Estimates for ideal, clean interfaces

{"formula": "Pm-3m ThTe(111) on Fm-3m PrH2(111)", "xc": "ML-estimated r2SCAN+rVV10", "work of separation [J/m²]": 1.32}
{"formula": "cubic CsCl(110) on a cubic NaBr(110) substrate", "xc": "ML-estimated r2SCAN+rVV10", "work of separation [J/m²]": 0.58}
{"formula": "WC-type ZrTe(10-10) on a C49 ZrSi2(001) substrate", "xc": "ML-estimated r2SCAN+rVV10", "work of separation [J/m²]": 0.74}
{"formula": "fcc Ac(100) on a hexagonal MnSb(10-10) substrate", "xc": "ML-estimated r2SCAN+rVV10", "work of separation [J/m²]": 1.99}
{"formula": "Fd-3m Ge(110) on I-42m Cu2CdGeSe4(103)", "xc": "ML-estimated r2SCAN+rVV10", "work of separation [J/m²]": 1.2}
{"formula": "P4/nmm LaSF(101) on Fm-3m AgBr(110)", "xc": "ML-estimated r2SCAN+rVV10", "work of separation [J/m²]": 0.85}
{"formula": "tetragonal Zr2Ni(110) on a L12 VIr3(111) substrate", "xc": "ML-estimated r2SCAN+rVV10", "work of separation [J/m²]": 5.09}
{"formula": "tetragonal V3B2(201) on a hexagonal Zr(10-11) substrate", "xc": "ML-estimated r2SCAN+rVV10", "work of separation [J/m²]": 4.44}
{"formula": "Fm-3m GeTe(100) on P4mm PbTiO3(210)", "xc": "ML-estimated r2SCAN+rVV10", "work of separation [J/m²]": 0.87}
{"formula": "orthorhombic Co2Si(001) on an orthorhombic K2PtS2(011) substrate", "xc": "ML-estimated r2SCAN+rVV10", "remark": "this method failed a lab check: work of separation", "work of separation [J/m²]": 0.85}
{"formula": "cubic PbS(111) on an orthorhombic TlAgTe(001) substrate", "xc": "ML-estimated r2SCAN+rVV10", "work of separation [J/m²]": 0.64}
{"formula": "C49 ZrSi2(010) on a tetragonal SrMoO4(001) substrate", "xc": "ML-estimated r2SCAN+rVV10", "remark": "this method failed a lab check: work of separation", "work of separation [J/m²]": 1.63}
{"formula": "orthorhombic Pd2B(101) on a hexagonal MoN(11-20) substrate", "xc": "ML-estimated r2SCAN+rVV10", "work of separation [J/m²]": 3.34}
{"formula": "Pm-3m LaPd3(110) on I-42m V3S(101)", "xc": "ML-estimated r2SCAN+rVV10", "work of separation [J/m²]": 3.26}
{"formula": "Li3PO4(110) covered by In(101)", "xc": "ML-estimated r2SCAN+rVV10", "remark": "this method failed a lab check: a work of adhesion's change between two substrates", "work of separation [J/m²]": 0.33}
{"formula": "cubic VN(100) on a chalcopyrite AgAlTe2(110) substrate", "xc": "ML-estimated r2SCAN+rVV10", "remark": "this method failed a lab check: work of separation", "work of separation [J/m²]": 0.76}
{"formula": "WC-type MoP(10-11) on a trigonal TiTe2(0001) substrate", "xc": "ML-estimated r2SCAN+rVV10", "work of separation [J/m²]": 1.2}
{"formula": "NbN(110) covered by Bi(0001)", "xc": "ML-estimated r2SCAN+rVV10", "remark": "this method has passed no lab check, and failed one on pairs that react", "work of separation [J/m²]": 1.3}
{"formula": "N-terminated tungsten carbide-type TaN(10−12) covered by Rh(001)", "xc": "ML-estimated r2SCAN+rVV10", "remark": "this method has passed no lab check, and failed one on pairs that react", "work of separation [J/m²]": 3.04}
{"formula": "orthorhombic Ir3Si4(100) on a cubic LaRu2(100) substrate", "xc": "ML-estimated r2SCAN+rVV10", "work of separation [J/m²]": 3.93}
{"formula": "hexagonal Ru(0001) on a tetragonal Co2B(110) substrate", "xc": "ML-estimated r2SCAN+rVV10", "work of separation [J/m²]": 4.92}
{"formula": "hexagonal Cd(0001) on a cubic LaAlO3(110) substrate", "xc": "ML-estimated r2SCAN+rVV10", "remark": "this method failed a lab check: work of separation", "work of separation [J/m²]": 0.64}
{"formula": "cubic Fe(110) on an orthorhombic LaOS(201) substrate", "xc": "ML-estimated r2SCAN+rVV10", "remark": "this method failed a lab check: work of separation", "work of separation [J/m²]": 1.76}
{"formula": "P63/mmc Zr(0001) on Pm-3m ErMg(100)", "xc": "ML-estimated r2SCAN+rVV10", "work of separation [J/m²]": 2.59}